As a reference point, intermetallic SrNi2Tl9 has an ML-estimated isotropic shear modulus of 17.5 GPa.